Output of a DFT surrogate for known or invented materials (not simulated directly)

1. Tl2BeGeTe4 [I-42m, No. 121]: ML-r2SCAN effective e33 along the optimum direction 0.5 C/m²
2. SnGeO2 [Pmc2_1, No. 26]: ML-r²SCAN+rVV10 and r²SCAN effective e33 along the optimum direction 1.0 C/m²
3. Zr2H2CaO4 [P4_32_12, No. 96]: ML-r²SCAN+rVV10 and r²SCAN effective e33 along the optimum direction 0.0 C/m²
4. CsLaSiS4 [P212121]: ML-r²SCAN+rVV10 and r²SCAN effective e33 along the optimum direction 0.0 C/m²
5. AgSc3P2Se2 [P-4m2]: ML-r²SCAN+rVV10 and r²SCAN effective e33 along the optimum direction 0.2 C/m²
6. HoInO3 [P63cm]: ML-r²SCAN+U and HSE06 effective e33 along the optimum direction 0.1 C/m²
7. AgIn3P2Se2 [P-4m2, No. 115]: ML-r²SCAN+rVV10 and r²SCAN effective e33 along the optimum direction 0.2 C/m²
8. SrIn2SiAs4 [I-42m, No. 121]: ML-r²SCAN+rVV10 and r²SCAN effective e33 along the optimum direction 0.3 C/m²